Estimates, from a fitted model

ML-estimated band gap [eV]
Sc5ClO7: 5.66
LiAs0.5P0.5Se2: 1.63
Cs$_{0.3}$Ag$_{0.7}$O: 1.13
SmZnAs0.99P0.01O: 1.92
Cd$_{2.1}$Hg$_{0.9}$N$_2$: 0.74
Sr$_3$Li$_{12}$SiCl$_6$O$_{28}$: 7.44
Cs$_2$NaNCl$_6$: 2.81
GaBi$_3$O$_6$ (Cmc2$_1$, #36): 2.93
Rb3Bi7Se12: 0.51
AlSe$_{0.94}$Te$_{0.06}$: 2.36
Zn$_2$Si: 0.90
Rb$_2$Zn$_{0.15}$Mn$_{0.85}$S$_2$: 2.89
P0.8As0.2Sb0.15: 0.44
Ga$_{0.92}$In$_{0.08}$Se$_8$V$_4$: 0.17
Rb$_2$Se$_{0.94}$Te$_{0.06}$: 2.41
Ag0.07SePb0.93 (Fm-3m): 0.29
In4Al3S10: 2.75
InAu$_2$S$_4$Cl: 1.62
K$_{1.25}$Si$_{0.175}$Sb$_{7.25}$Se$_{15}$Ge$_{3.325}$: 1.07
Sr$_5$P$_2$Br$_2$I$_2$: 2.35
Rb0.04Cs0.96Cu2Cl3: 4.29
Nd2MgIrO6: 0.79
Ga$_{0.43}$In$_{1.57}$Se$_3$: 1.98
RbSb$_5$S$_8$: 1.68
BaTeS2O9 (P21): 4.50
Nd$_3$Nb$_4$Mo$_2$Cl$_3$O$_{19}$: 3.00
Rb2MgGe3Se8: 2.15
Rb$_2$SrNb$_2$O$_{11}$: 3.56
Au$_{0.1455}$Ag$_{0.0045}$Cu$_{0.15}$Te$_{0.7}$: 0.17
W$_{0.99}$Si$_{0.01}$Se$_2$: 1.56
Ba1.724H2.3247O0.1224Cl: 3.48
Y$_3$CuGe$_{0.9}$Sn$_{0.1}$S$_7$: 2.45